These calculated values have been blurred a little, so none is exact

| Crystal | Space group | Case | Theory | Remark | Result |
|---|---|---|---|---|---|
| α-quartz SiO2 | - | Hf on the Si site paired with the Si vacancy | approximate HSE06 | a lower state of Hf_Si–v_Si(+1) may be missing; Hf_Si–v_Si can rearrange into a lower defect | binding energy evaluated at the valence band's top 3.13 eV |
| Hf0.5Zr0.5O2 in hafnia's polar orthorhombic form, with Hf and Zr in alternate (001) planes | - | N substituting for O directly beside a single C atom replacing O | approximate HSE06 | a level of C_O–N_O may be missing | energy of the +3/+1 transition above the valence band top 2.95 eV |
| β-Ga2O3 | - | single Sn atom replacing Ga and one Si atom in place of a host Ga atom on neighbouring sites | approximate HSE06 | - | binding energy evaluated at the host's own trapped hole's level -0.39 eV |
| β-Si3N4 | - | substitutional phosphorus on the silicon sublattice next to a Ti_Si substitution | approximate HSE06 | some electrons of P_Si–Ti_Si(-3) may be the host's own; some electrons of P_Si–Ti_Si(-4) may be the host's own; P_Si–Ti_Si(-4) may not be converged | position of the -3/-4 level above the VBM 5.56 eV |
| B4 ZnO | - | Mg on Zn's site next to interstitial H | approximate HSE06 | - | pair binding energy for a Fermi level at the valence band's top 0.36 eV |
| α-GaN | - | first-neighbour pair formed by As substituting for N and substitutional C on the N site | approximate HSE06 | - | energy of the +2/+1 transition above the valence band top 0.12 eV |
| α-Al2O3 | R-3c | Y at a site normally held by Al and the La-on-Al substitution side by side | approximate HSE06 | some electrons of La_Al–Y_Al(-2) may be the host's own | binding energy associated with La_Al(0) + Y_Al(0) + 2 e⁻ → La_Al–Y_Al(-2) 0.14 eV |
| InGaZnO4 | P2/m | one Ga atom in place of a host Zn atom as a nearest neighbour of the O interstitial, an ordered alloy | approximate HSE06 | - | binding energy (positive if they attract) (between neutral defects) 0.58 eV |
| baddeleyite (ZrO2) | - | V_O vacancy beside substitutional silicon on the zirconium sublattice | approximate HSE06 | - | ε(-1/-2) − E_V 5.05 eV |
| wurtzite AlN | - | H_i defect next to the Zr_Al substitutional defect | approximate HSE06 | - | binding energy (positive if they attract) (Zr_Al(0) + H_i(-1) → Zr_Al–H_i(-1)) 0.87 eV |
| polar orthorhombic HfO2 | - | N on O's site next to Ta on Hf's site | approximate HSE06 | some electrons of N_O–Ta_Hf(-6) may be the host's own; N_O–Ta_Hf(-6) may not be converged; some electrons of Ta_Hf(-5) may be the host's own; Ta_Hf(-5) may not be converged | binding energy (attraction positive) for N_O(-1) + Ta_Hf(-5) → N_O–Ta_Hf(-6) -0.66 eV |
| zinc-blende InP | - | Mg on In's site next to O on P's site | approximate HSE06 | - | binding energy with pair and constituents neutral 1.94 eV |
| 4H-SiC | P63mc | single Si atom replacing C immediately neighbouring interstitial O | approximate HSE06 | the host may rearrange around Si_C–O_i(+4); Si_C–O_i(+4) may not be converged | complex binding energy with E_F at the valence band's top 3.13 eV |
| orthorhombic NiSi | - | interstitial F atoms | approximate r2SCAN | - | migration barrier (along [0 1 0]) 0.82 eV |
| silicon | - | Bi on Si's site next to Pt on Si's site | approximate HSE06 | at or just beyond a band edge in HSE06 | E(+2/+1) − E_VBM -0.48 eV |
| zinc-blende GaAs | - | nearest-neighbor pair of a V_Ga vacancy and Te in place of one As atom | approximate HSE06 | - | ε(0/-1) − E_V -0.09 eV |
| molybdenite (MoS2) | P63/mmc | one Cl atom in place of a host S atom with the C_S substitutional defect as its nearest neighbour | approximate HSE06 | - | thermodynamic charge transition level (+1/0) from the valence band -0.05 eV |
| bixbyite In2O3 | - | Ga_In with a neighbouring V_In with charge -3 | approximate r2SCAN | - | kinetic barrier to long-range diffusion (in all three dimensions) 1.56 eV |
| CaF2 | - | Ga on interstitial sites in charge state +1, fluorite-type | approximate r2SCAN | - | activation energy for migration (in all three dimensions) 2.32 eV |
| bixbyite Y2O3 | - | nearest-neighbor pair of calcium replacing an yttrium atom and an Al_Y substitution | approximate HSE06 | the host may rearrange around Al_Y–Ca_Y(+1) | binding energy (attraction positive) for Al_Y(+2) + Ca_Y(-1) → Al_Y–Ca_Y(+1) 0.66 eV |
| ZrSiO4 | I41/amd | La_Zr-V_O pair | approximate HSE06 | - | defect-pair binding energy for La_Zr(-1) + v_O(-1) → La_Zr–v_O(-2) -0.08 eV |
| sinoite (Si2N2O) | - | F atom occupying an O site next to a H atom at an interstitial site | approximate HSE06 | the host may rearrange around F_O–H_i(0); the host may rearrange around F_O(0) | neutral binding energy 3.99 eV |
| hexagonal La2O3 | - | vacancy of La next to a vacancy of O | approximate HSE06 | the host may rearrange around v_La–v_O(+2); a lower state of v_La–v_O(+2) may be missing; the host may rearrange around v_La–v_O(+1) | +2/+1 thermodynamic level (from VBM) 0.83 eV |
| SiGe, ordered as zinc blende (the real alloy is random) | - | Si vacancy paired with an extra, interstitial H atom | approximate HSE06 | - | ε(-2/-3) above the valence band maximum 0.8 eV |
| zircon-type HfSiO4 | - | 1NN complex of the B-on-Si substitution with Al at a site normally held by Si | approximate HSE06 | the host may rearrange around Al_Si–B_Si(+1); Al_Si–B_Si can rearrange into a lower defect | complex binding energy, Al_Si(0) + B_Si(+1) → Al_Si–B_Si(+1) 0.63 eV |